cubic ScNiSb(100) grown on zinc-blende ZnTe(100)
functional: ML-r2SCAN+rVV10
remark: this method failed a lab check
work of separation (WoS): 1.7 J m-2

fcc Ag(100) grown on half-Heusler YNiSb(110)
functional: ML-r2SCAN+rVV10
remark: this method failed a lab check
work of separation (WoS): 1.8 J m-2

hcp Os(10-10) grown on cubic ZrC(100)
functional: ML-r2SCAN+rVV10
remark: this method failed a lab check
work of separation (WoS): 3.8 J m-2

trigonal MgO2H2(0001) grown on hexagonal GaN(11-20)
functional: ML-r2SCAN+rVV10
remark: this method failed a lab check
work of separation (WoS): 0.8 J m-2

Fm-3m Ni(111) on Fdd2 Sr3As4(010)
functional: ML-r2SCAN+rVV10
remark: this method failed a lab check
work of separation (WoS): 1.8 J m-2

monoclinic TiS3(001) grown on rock-salt CdO(100)
functional: ML-r2SCAN+rVV10
remark: this method failed a lab check
work of separation (WoS): 0.5 J m-2

Fm-3m HoAs(100) on Pmn21 AgCu2PS4(010)
functional: ML-r2SCAN+rVV10
remark: this method failed a lab check
work of separation (WoS): 0.7 J m-2

monoclinic Pt3Si(10-1) grown on kesterite Cu2ZnSnS4(100)
functional: ML-r2SCAN+rVV10
remark: this method failed a lab check
work of separation (WoS): 1.7 J m-2

orthorhombic Sr2Ge(001) grown on zircon-type HfSiO4(100)
functional: ML-r2SCAN+rVV10
remark: this method failed a lab check
work of separation (WoS): 1.0 J m-2

cubic SiGe(110) grown on monoclinic BiVO4(010)
functional: ML-r2SCAN+rVV10
remark: this method failed a lab check
work of separation (WoS): 1.4 J m-2

cubic TiN(100) grown on monoclinic Gd3BiO3(001)
functional: ML-r2SCAN+rVV10
remark: this method failed a lab check
work of separation (WoS): 1.0 J m-2

P-6m2 WN(10-10) on P-4m2 In2SbP(112) [zincblende (110)]
functional: ML-r2SCAN+rVV10
remark: this method failed a lab check
work of separation (WoS): 0.6 J m-2